Estimated by a model fitted to DFT

Task: estimate the ML-predicted HSE06 hybrid DFT result for the Fe–vacancy complex (Fe_i–V_O) in alpha-quartz silica.
Answer: binding energy Eb for (V_O-Fe_i)•• from V_O• + Fe_i• (energy cost of separating the pair) 1.05 eV